crystal & symmetry & functional & remark & result \\
\hline
AlSb₀.₀₆₂₅As₀.₉₃₇₅/ZnTe₀.₆₈₇₅S₀.₃₁₂₅ heterostructure, strained to Ge (110) & - & ML-HSE06+SOC & this method failed a lab check & barrier height for electrons going from AlAs₀.₉₃₇₅Sb₀.₀₆₂₅ to ZnS₀.₃₁₂₅Te₀.₆₈₇₅ 0.2 eV \\
Ge₀.₅₃₁₂₅Si₀.₄₆₈₇₅/Ge₀.₇₅Si₀.₂₅ heterostructure, strained to In₀.₆₂₅Ga₀.₃₇₅P (110) & - & ML-HSE06+SOC & this method failed a lab check & barrier height for holes going from Si₀.₄₆₈₇₅Ge₀.₅₃₁₂₅ to Si₀.₂₅Ge₀.₇₅ -0.1 eV \\
Al₀.₇₅In₀.₂₅N/Ga₀.₉₃₇₅Al₀.₀₆₂₅N heterostructure, strained to Al₀.₆₂₅Ga₀.₃₇₅N (101̄0) & - & ML-HSE06+SOC & this method failed a lab check & barrier height for electrons going from In₀.₂₅Al₀.₇₅N to Al₀.₀₆₂₅Ga₀.₉₃₇₅N 0.1 eV \\
MnBi₃(101) surface & P2₁/c, #14 & ML-r2SCAN+rVV10 & - & WF 4.1 eV \\